Predictions of a model fitted to DFT for real and hypothetical materials (not calculations):

Crystal	Symmetry	Method	Daylight through a 10 nm film [%]
orthorhombic BaLaV	No. 51	ML-DFT (r2SCAN)	28
MnTe2	Cmce	ML-r2SCAN+rVV10	36
tetragonal Y2HfRh2	No. 127	ML-DFT (r2SCAN)	22
hexagonal La3NiSn	No. 194	ML-DFT (r2SCAN)	24
trigonal In6CoPtAu2	No. 164	ML-DFT (r2SCAN)	18
monoclinic Zn8Ni8Pd7Pt	No. 8	ML-DFT (r2SCAN)	25
orthorhombic Sr2CuCa3	No. 69	ML-DFT (r2SCAN)	64
orthorhombic La2CeHf6Te12	No. 63	ML-DFT (r2SCAN)	44
orthorhombic NaCoIrS4	No. 74	ML-DFT (r2SCAN)	48
orthorhombic LaAu2Co	No. 38	ML-DFT (r2SCAN)	24
monoclinic Sc2ZnAl2	No. 12	ML-DFT (r2SCAN)	31
tetragonal Ba4Zr21Pd4Pt3	No. 123	ML-DFT (r2SCAN)	23
tetragonal palladium monoselenide (PdSe)	No. 131	ML-DFT (r2SCAN)	26
Hf2RhNiIr2Al3	Cmm2	ML-DFT (r2SCAN)	26
tetragonal CeCo3Ge2	No. 123	ML-DFT (r2SCAN)	27
rhombohedral ScZr4S8	No. 166	ML-DFT (r2SCAN)	63
cubic Cu3Ti2Al18	No. 227	ML-DFT (r2SCAN)	13
tetragonal ScPd5Ga	No. 123	ML-DFT (r2SCAN)	15
trigonal Mg5Al4Zn7Ga4Au2	No. 163	ML-DFT (r2SCAN)	11
monoclinic Ba2Mg15Zn10Ga3	No. 8	ML-DFT (r2SCAN)	16
CaCoZn2	R3m	ML-DFT (r2SCAN)	33
tetragonal Pd12AlBi3	No. 123	ML-DFT (r2SCAN)	13
orthorhombic HfRh6Mg5	No. 65	ML-DFT (r2SCAN)	29
hexagonal As4SnC2S	No. 187	ML-DFT (r2SCAN)	34
tetragonal Zr2CrRe	No. 123	ML-DFT (r2SCAN)	23
LaTbZn5Ni3	I212121	ML-DFT (r2SCAN)	24
cubic GaSi3PdRh7	No. 225	ML-DFT (r2SCAN)	25
rhombohedral HfZrTiPd	No. 148	ML-DFT (r2SCAN)	21
SrRhPt4In	I-4m2	ML-DFT (r2SCAN)	21
cubic Ag7Zn	No. 225	ML-DFT (r2SCAN)	52
orthorhombic Zn2NiAlGa4	No. 38	ML-DFT (r2SCAN)	10
Y4ThAs5	Immm	ML-DFT (r2SCAN)	41